Predictions of a model fitted to DFT for known or invented materials:

GaAs/Si0.90625Sn0.09375 on GaAs(110) by ML-HSE06 with spin–orbit coupling (remark: this method failed a lab check) → band offset VBM(GaAs) − VBM(Si0.90625Sn0.09375) -0.09 eV
GaAs0.625P0.375/GaP on GaP(001) by ML-HSE06 with spin–orbit coupling (remark: this method failed a lab check) → band offset VBM(GaAs0.625P0.375) − VBM(GaP) 0.49 eV
Cd0.4375Zn0.5625Se/GaAs grown on InP(110) by ML-HSE06 with spin–orbit coupling (remark: this method failed a lab check) → band offset VBM(Zn0.5625Cd0.4375Se) − VBM(GaAs) -1.01 eV
GaSb0.9375As0.0625/InP0.375As0.625 grown on GaSb(001) by ML-HSE06 with spin–orbit coupling (remark: this method failed a lab check) → band offset VBM(GaAs0.0625Sb0.9375) − VBM(InAs0.625P0.375) 0.62 eV
Ga0.625Al0.375Sb/InP0.75As0.25 grown on GaSb(001) by ML-HSE06 with spin–orbit coupling (remark: this method failed a lab check) → band offset VBM(Al0.375Ga0.625Sb) − VBM(InAs0.25P0.75) 0.59 eV
Cd0.3125Zn0.6875Se/Zn0.8125Cd0.1875Se0.875Te0.125 grown on Zn0.625Cd0.375Se(001) by ML-HSE06 with spin–orbit coupling (remark: this method failed a lab check) → band offset VBM(Zn0.6875Cd0.3125Se) − VBM(Zn0.8125Cd0.1875Se0.875Te0.125) -0.20 eV
Al0.9375In0.0625Sb/InSb0.5625P0.4375 grown on InAs0.6875P0.3125(001) by ML-HSE06 with spin–orbit coupling (remark: this method failed a lab check) → band offset VBM(In0.0625Al0.9375Sb) − VBM(InP0.4375Sb0.5625) -0.12 eV
In0.25Ga0.75As0.125Sb0.875/MgSe grown on InP(001) by ML-HSE06 with spin–orbit coupling (remark: this method failed a lab check) → band offset VBM(In0.25Ga0.75As0.125Sb0.875) − VBM(MgSe) 2.54 eV